A fitted model's guesses for real and hypothetical materials

crystal & symmetry & case & theory & result \\
\hline
FeIn2HfO6 & R3, #146 & temperature: 300 K & ML-r2SCAN+U & isotopically pure lattice thermal conductivity 7.2 W m-1 K-1 \\
PbSn3Te4 & R3m, #160 & - & ML-r2SCAN+rVV10 & directionally averaged lattice thermal conductivity κl at 300 K for a monoisotopic composition (Peierls–Boltzmann equation, r2SCAN) 1.18 W m-1 K-1 \\
Hg2CdZnS4 & I-42m & temperature: 300 & ML-r2SCAN+rVV10 & directionally averaged lattice thermal conductivity κl at 300 K for a monoisotopic composition (Peierls–Boltzmann equation, r2SCAN) 0.98 W m-1 K-1 \\
ordered GaSe0.5S0.5 & P63mc, #186 & temperature: 300 & ML-DFT-r2SCAN & directionally averaged lattice thermal conductivity κl at 300 K for a monoisotopic composition (Peierls–Boltzmann equation, r2SCAN) 20.8 W m-1 K-1 \\
K2PdWS4 & Fddd, #70 & temperature: 300 & ML-DFT-r2SCAN & directionally averaged lattice thermal conductivity κl at 300 K for a monoisotopic composition (Peierls–Boltzmann equation, r2SCAN) 0.63 W m-1 K-1 \\
B6TeO12 & R-3 & - & ML-DFT-r2SCAN & directionally averaged lattice thermal conductivity κl at 300 K for a monoisotopic composition (Peierls–Boltzmann equation, r2SCAN) 4.1 W m-1 K-1 \\
KSF5 & Cc, #9 & temperature: 300 & ML-DFT-r2SCAN & directionally averaged lattice thermal conductivity κl at 300 K for a monoisotopic composition (Peierls–Boltzmann equation, r2SCAN) 0.62 W m-1 K-1 \\
Sr2SmAsO6 & P21/c, #14 & temperature: 300 K & ML-DFT-r2SCAN & isotopically pure lattice thermal conductivity 2.90 W m-1 K-1 \\
KLaP2Se6 & P21/c, #14 & temperature: 300 K & ML-r2SCAN+rVV10 & isotopically pure lattice thermal conductivity 0.63 W m-1 K-1 \\
Li2Ga2Se3Te & C2, #5 & temperature: 300 K & ML-DFT-r2SCAN & isotopically pure lattice thermal conductivity 6.6 W m-1 K-1 \\
scandium orthoniobate & C2/c, #15 & temperature: 300 K & ML-DFT-r2SCAN & isotopically pure lattice thermal conductivity 4.4 W m-1 K-1 \\
C9H14BrN & P21, #4 & - & ML-DFT-r2SCAN & directionally averaged lattice thermal conductivity κl at 300 K for a monoisotopic composition (Peierls–Boltzmann equation, r2SCAN) 1.06 W m-1 K-1 \\
Sr6Te3OS2 & C2/m, #12 & temperature: 300 K & ML-r2SCAN+rVV10 & isotopically pure lattice thermal conductivity 2.47 W m-1 K-1 \\
Mg2Sn & Fm-3m & - & ML-DFT-r2SCAN & directionally averaged lattice thermal conductivity κl at 300 K for a monoisotopic composition (Peierls–Boltzmann equation, r2SCAN) 8.6 W m-1 K-1 \\
KTi2Si5O14 & C2/m, #12 & - & ML-DFT-r2SCAN & directionally averaged lattice thermal conductivity κl at 300 K for a monoisotopic composition (Peierls–Boltzmann equation, r2SCAN) 4.4 W m-1 K-1 \\
Mg3Np9Tl6Mo3O41 & C2/m, #12 & temperature: 300 K & ML-r2SCAN+U & isotopically pure lattice thermal conductivity 1.39 W m-1 K-1 \\